Machine-learning estimates, not calculations

Crystal	Space group	Case	Theory	Remark	Result
h-BN	-	hafnium replacing a boron atom paired with a Mg_B substitution	ML-predicted HSE06	-	binding energy of the 0 complex 1.59 eV
low quartz (SiO2)	-	Cu on Si's site next to N on O's site	ML-estimated HSE06	shallow levels aren't counted	thermodynamic +1/0 level above the valence band 2.01 eV
wurtzite ZnO	P63mc	nearest-neighbor pair of a Ge atom occupying a Zn site and a Fe_Zn substitution	estimated HSE06	-	binding energy (positive if they attract) (Fermi level at the conduction band's bottom) 0.12 eV
AlN	P63mc	-1 state of vacancy-assisted Ta on Al sites (with V_Al), wurtzite	ML-r2SCAN	-	rate-limiting migration barrier 2.86 eV
wurtzite GaN	-	Br_N-H_i complex	estimated HSE06	shallow levels aren't counted	transition level above valence band (+3/+1) 1.58 eV
rock-salt MgO	-	F_O-V_O complex	estimated HSE06	-	association energy for F_O(+1) + v_O(0) + e⁻ → F_O–v_O(0) 0.16 eV
bixbyite In2O3	Ia-3	nearest-neighbour configuration of one F atom in an interstitial position and the As_O substitutional defect	surrogate HSE06	-	binding energy with the Fermi level at the conduction band's bottom -0.04 eV
TiO2	-	Fe in interstitial configuration in the +4 charge state, anatase	ML-r2SCAN	-	diffusion barrier 0.99 eV
zinc-blende GaAs	-	one Y atom in place of a host Ga atom with a vacancy left by a missing As atom as its nearest neighbour	ML-predicted HSE06	shallow levels aren't counted	E_C − ε(+1/-1) 0.6 eV
diamond cubic Si	Fd-3m, cubic	substitutional S neighboring vanadium at an interstitial site	surrogate DFT-HSE06	shallow levels aren't counted	transition level above valence band (+2/+1) 0.04 eV
hafnon, HfSiO4	-	Cl occupying one O site adjacent to P on the O sublattice	estimated HSE06	shallow levels aren't counted	+4/+2 level relative to the VBM 1.67 eV
m-ZrO2	-	Si at a site normally held by Zr paired with interstitial N at nearest-neighbour distance	ML-HSE06	-	binding energy with the Fermi level at mid-gap 1.31 eV
rutile GeO2	P42/mnm	interstitial C atom adjacent to Mg occupying one Ge site	estimated HSE06	-	binding energy (attraction positive) for Mg_Ge(-2) + C_i(+4) → Mg_Ge–C_i(+2) 4.54 eV
3C-SiC	-	Ni interstitial paired with one Fe atom in place of a host Si atom at nearest-neighbour distance	surrogate HSE06	-	complex binding energy, Fe_Si(+1) + Ni_i(+1) → Fe_Si–Ni_i(+2) 0.28 eV
crystalline InGaZnO4, with Ga and Zn ordered in rows	-	Be atom occupying an In site paired with Si substituting for Zn	ML-predicted HSE06	-	binding energy (positive if they attract) (between neutral defects) 2.96 eV
hexagonal La2O3	-	nearest-neighbor pair of a N_i interstitial and an As_O substitution	ML-estimated HSE06	shallow levels aren't counted	ε(+8/+6) referenced to the valence band edge 0.79 eV
monoclinic HfO2	P21/c	nearest-neighbor pair of an extra, interstitial N atom and a missing Hf atom	estimated HSE06	shallow levels aren't counted	transition level above valence band (+1/-1) 1.95 eV
Hf0.5Zr0.5O2 in hafnia's polar orthorhombic form, with Hf and Zr in alternate (001) planes	-	0 state of the interstitial Mn atom	ML-r2SCAN	-	migration energy 1.97 eV
SiGe	-	Ni(i)(+2), ordered zinc-blende	ML-predicted HSE06	-	migration energy 0.66 eV
diamond	-	Ge occupying one C site immediately neighbouring the O interstitial	estimated HSE06	shallow levels aren't counted	0/-2 level relative to the VBM 3.91 eV
cuprite Cu2O	-	Ni on interstitial sites in the +2 charge state	ML-HSE06	-	migration energy 0.8 eV
Ge	-	vanadium substitutional adjacent to a S substitutional	ML-HSE06	-	binding energy for (S$_{Ge}$-vanadium$_{Ge}$)$^{×}$ from S$_{Ge}^{•}$ + vanadium$_{Ge}$′ (energy released on pairing) 1.24 eV
monoclinic Ga2O3	-	complex of the Li interstitial and an interstitial O atom at nearest-neighbour separation	ML-estimated HSE06	shallow levels aren't counted	transition level below conduction band (+1/-1) 1.57 eV
cubic CeO2	-	nearest-neighbour configuration of one Cr atom in an interstitial position and the N_i defect	ML-predicted HSE06	-	defect-pair binding energy for Cr_i(+2) + N_i(0) → Cr_i–N_i(+2) 1.19 eV
α-Al2O3	R-3c	vacancy of O next to interstitial Co	ML-estimated HSE06	shallow levels aren't counted	transition level above valence band (+1/0) 6.19 eV
CuAu-I ordered InGaAs2	P-4m2	1NN complex of the Cu_i defect with substitutional F on the As site, an ordered alloy	ML-HSE06	shallow levels aren't counted	ε(+3/+1) − E_V 0.07 eV
CoSi2	Fm-3m	Sc migration by the vacancy mechanism, fluorite-type, on Si's site, paired with a vacancy of Si	estimated r2SCAN	-	activation energy for migration 2.04 eV
bixbyite Sc2O3	-	Al at a site normally held by Sc paired with Se occupying one O site at nearest-neighbour distance	ML-estimated HSE06	-	binding energy at E_F = the conduction band's bottom 0.84 eV
2H-MoS2	P63/mmc	Nb on Mo's site next to interstitial C	ML-HSE06	-	binding energy (positive if they attract) (Nb_Mo(-1) + C_i(+2) → Nb_Mo–C_i(+1)) 1.2 eV
zinc-blende GaP	-	titanium substituting for gallium next to a hydrogen atom at an interstitial site	surrogate HSE06	-	energy gain upon Ti_Ga(0) + H_i(+1) → Ti_Ga–H_i(+1) 0.4 eV
tetragonal SrTiO3	-	nearest-neighbor pair of Y on the Sr site and Hf at a Sr site	estimated HSE06	-	binding energy (positive if they attract) (Hf_Sr(0) + Y_Sr(+1) → Hf_Sr–Y_Sr(+1)) -0.1 eV